Properties predicted by machine learning for possibly hypothetical materials (not simulated directly)

ML-r²SCAN run on DyTaN2 (Pnma), (010) surface finished: vacuum work function = 3.41 eV
ML-r2SCAN+D3 run on amorphous Ge18Ga24Te58 (remark: a learned potential made the glass) finished: formation energy = -0.14 eV/atom
ML-r2SCAN+U run on Ce9 K4 Na4 O32 Pr3 Rb12 (R3m, no. 160) finished: modulus of rigidity = 35.0 GPa
ML-r²SCAN run on TiWC (Fdd2) finished: Drude plasma frequency = 2.72 eV
ML-HSE run on MnLaInTe4 (Imma) finished: predicted band-gap energy = 0.24 eV
ML-r2SCAN+rVV10 with HSE06 band edges run on I41/amd YSi2(103) on Fm-3m Li2Te(111) (remark: this method failed a lab check) finished: Ec − EF at the interface = 1.75 eV
ML-HSE run on C6 K3 S7 Sr6 V1 (C2/c, no. 15) finished: predicted band-gap energy = 2.51 eV
ML-r²SCAN run on Ag8 Au7 Ba3(30-31) (P-62m, no. 189) finished: specific surface energy = 0.77 J/m^2
ML-HSE run on CsSbH2Cl8 (P-1), Sr on Cs's site (remark: further charges may be stable) finished: (0/-) charge transition level above the VBM = 2.80 eV
an ML model of a dielectric-dependent hybrid + spin-orbit coupling run on junction between Bi0.5La0.5ScO3 and BaTi0.5Hf0.5O3 (substrate: NdScO3(001)) (remark: this method failed a lab check) finished: hole barrier from La0.5Bi0.5ScO3 into BaHf0.5Ti0.5O3 = 0.99 eV
ML-r2SCAN+rVV10 run on amorphous niobium zirconium oxide (Zr/(Nb+Zr) = 0.04) (remark: a learned potential made the glass) finished: mass density = 4.17 g/cm³
ML-r²SCAN run on B3 Ge5 Mo3 Nb1 (Pc, no. 7) finished: formation energy from the elements = -0.23 eV/atom